Task: estimate the ML-r2SCAN meta-GGA result for AgSScSe [P3m1].
Answer: F_vib(100 K) 22.7 meV/atom